Machine-learning estimates, not calculations

MgO, nearest-neighbor S_O–S_O pair; ML-HSE06 hybrid DFT (remark: shallow levels aren't counted); transition level above valence band (+2/0): 1.23 eV
HfZrO₄ (No. 7), nearest-neighbor Ba_Zr–Zn_Hf pair, alloy in an ordered configuration; surrogate HSE06 hybrid DFT (remark: shallow levels aren't counted); transition level above valence band (0/-2): 1.28 eV
zinc-blende GaAs (F-43m), interstitial C next to interstitial K; estimated HSE06 hybrid DFT (remark: shallow levels aren't counted); transition level above valence band (+1/0): 0.81 eV
quartz (SiO₂) (No. 154), nearest-neighbor N_O–Crᵢ pair; ML-HSE06 hybrid DFT (remark: shallow levels aren't counted); transition level above valence band (+1/0): 4.33 eV